| Formula | Space group | Method | Electronic dielectric constant |
|---|---|---|---|
| monoclinic Ba3FeSb2O9 | No. 12 | ML-r2SCAN+U and HSE06 | 4.21 |